Fe7O9F3 (space group R3); ML-r2SCAN+U and HSE06; electronic polarizability αe: 27.1 Å³ per formula unit
tetragonal Ba3Nd2O5Cl2 (space group I4/mmm); ML-r2SCAN; electronic polarizability αe: 29.7 Å³ per formula unit
Ba3Cd2HgF12 (space group C2); ML-r2SCAN; electronic polarizability αe: 24.0 Å³ per formula unit
orthorhombic Cs2LiCuH4 (space group Fddd); ML-r2SCAN; electronic polarizability αe: 17.0 Å³ per formula unit
Bi2MnLiSe6 (space group P1); ML-HSE06; electronic polarizability αe: 44.3 Å³ per formula unit
monoclinic HfCr2O8 (space group C2/c); ML-r2SCAN; electronic polarizability αe: 17.9 Å³ per formula unit
rhombohedral LuPSe4 (space group R-3); ML-HSE06; electronic polarizability αe: 25.0 Å³ per formula unit
orthorhombic Cs2Ag2GeTe4 (space group Fddd); ML-HSE06; electronic polarizability αe: 51.9 Å³ per formula unit